Properties predicted by machine learning for known or invented materials (not first-principles results):

Formula & Space group & Case & Functional & Result \\
\hline
hexagonal SrCuAs(10-12) on top of scheelite-type SrZnF4(001) & - & - & ML-r2SCAN+rVV10 with HSE06 band edges & valence-band edge of SrCuAs above that of SrZnF4 6.6 eV \\
Na2In2S3 & C2/m & neutral In monovacancy (V_In), In-rich growth conditions & ML-r²SCAN & ΔEf 3.3 eV \\